Task: estimate the ML-r²SCAN+rVV10 result for the Pm-3m Ba$_{3}$SnO(100)/Fd-3m LuIr$_{2}$(100) interface, fit 3.
Answer: Φ(Ba$_{3}$SnO) − Φ(LuIr$_{2}$) -1.93 eV

Q: What does ML-r²SCAN+rVV10 give for the P6$_{3}$/mmc Mg(0001)/P4/mmm MnPt(110) interface, fit 2?
A: The Φ(Mg) − Φ(MnPt) is -0.77 eV.

Q: What does ML-r²SCAN+rVV10 give for the R-3m Bi(0001)/Pmmn Ag$_{3}$Sn(001) interface?
A: The Φ(Bi) − Φ(Ag$_{3}$Sn) is -0.32 eV.

Task: estimate the ML-r²SCAN+rVV10 result for Cmcm HfSi2(021) on Pm-3m SrMg(100).
Answer: Φ(HfSi$_{2}$) − Φ(SrMg) 1.67 eV

Q: What does ML-r²SCAN+rVV10 give for the P4$_{2}$/n Hf$_{3}$Ge(110)/P4$_{2}$/mnm RuO$_{2}$(100) interface?
A: The Φ(Hf$_{3}$Ge) − Φ(RuO$_{2}$) is -1.99 eV.

Task: estimate the ML-r²SCAN+rVV10 result for P63/mmc Be(0001) on I41md NbP(001).
Answer: Φ(Be) − Φ(NbP) 1.24 eV

Task: estimate the ML-r²SCAN+rVV10 result for the Fm-3m Yb(100)/I4/mcm Fe$_{2}$B(101) interface.
Answer: Φ(Yb) − Φ(Fe$_{2}$B) -1.55 eV

Q: What does ML-r²SCAN+rVV10 give for the P4$_{2}$/mnm RuO$_{2}$(110)/I4/mcm Ta$_{2}$B(001) interface?
A: The Φ(RuO$_{2}$) − Φ(Ta$_{2}$B) is 0.54 eV.

Q: What does ML-r²SCAN+rVV10 give for Pm-3m BaNbO3(100) on Pnma SrNbO3(010)?
A: The Φ(BaNbO$_{3}$) − Φ(SrNbO$_{3}$) is 0.40 eV.

Q: What does ML-r²SCAN+rVV10 give for the P4$_{2}$/mnm Ti$_{2}$N(110)/I4$_{1}$md NbN(101) interface?
A: The Φ(Ti$_{2}$N) − Φ(NbN) is -1.11 eV.

Task: estimate the ML-r²SCAN+rVV10 result for the Fm-3m Pd(100)/Im-3m Nb(110) interface.
Answer: Φ(Pd) − Φ(Nb) 0.44 eV

Q: What does ML-r²SCAN+rVV10 give for the Pnma SrNbO$_{3}$(010)/Ibam Ti$_{6}$Ge$_{5}$(011) interface?
A: The Φ(SrNbO$_{3}$) − Φ(Ti$_{6}$Ge$_{5}$) is -1.86 eV.

Task: estimate the ML-r²SCAN+rVV10 result for the Fm-3m HfC(100)/Cmcm YGe(010) interface.
Answer: Φ(HfC) − Φ(YGe) 1.50 eV

Task: estimate the ML-r²SCAN+rVV10 result for Fddd TiGe2(010) on C2/m Ni3Sn4(100).
Answer: Φ(TiGe$_{2}$) − Φ(Ni$_{3}$Sn$_{4}$) 0.31 eV

Q: What does ML-r²SCAN+rVV10 give for the P4/nmm ZrSiSe(001)/P-3m1 Sb$_{2}$Te(0001) interface?
A: The Φ(ZrSiSe) − Φ(Sb$_{2}$Te) is 0.57 eV.

Task: estimate the ML-r²SCAN+rVV10 result for the I4/mmm ZrH$_{2}$(101)/Fm-3m NbC(100) interface.
Answer: Φ(ZrH$_{2}$) − Φ(NbC) 0.15 eV

Task: estimate the ML-r²SCAN+rVV10 result for the P-3m1 Sb$_{2}$Te(0001)/I4/mmm Gd$_{2}$BiO$_{2}$(101) interface.
Answer: Φ(Sb$_{2}$Te) − Φ(Gd$_{2}$BiO$_{2}$) 1.49 eV

Task: estimate the ML-r²SCAN+rVV10 result for the I4/mmm TiAl$_{3}$(001)/Pm-3m MgAu(110) interface.
Answer: Φ(TiAl$_{3}$) − Φ(MgAu) 0.09 eV

Q: What does ML-r²SCAN+rVV10 give for the P6/mmm LaZn$_{5}$(11-21)/I4/mmm MoSi$_{2}$(001) interface?
A: The Φ(LaZn$_{5}$) − Φ(MoSi$_{2}$) is -0.74 eV.

Q: What does ML-r²SCAN+rVV10 give for the P6$_{3}$/mmc ZrNi$_{3}$(10-11)/R-3m Sb(01-15) interface?
A: The Φ(ZrNi$_{3}$) − Φ(Sb) is 0.32 eV.

Task: estimate the ML-r²SCAN+rVV10 result for the P-6m2 TaN(10-10)/P4$_{2}$/mnm CoGa$_{3}$(111) interface.
Answer: Φ(TaN) − Φ(CoGa$_{3}$) 0.93 eV

Task: estimate the ML-r²SCAN+rVV10 result for I41/amd Sn(110) on C2/m Nb2Se(001).
Answer: Φ(Sn) − Φ(Nb$_{2}$Se) 0.92 eV

Task: estimate the ML-r²SCAN+rVV10 result for the Pnma MoGe$_{2}$(001)/Im-3m W(100) interface.
Answer: Φ(MoGe$_{2}$) − Φ(W) -0.04 eV

Q: What does ML-r²SCAN+rVV10 give for Pnnm NiSb2(010) on Cmcm TaB(010), fit 4?
A: The Φ(NiSb$_{2}$) − Φ(TaB) is 0.37 eV.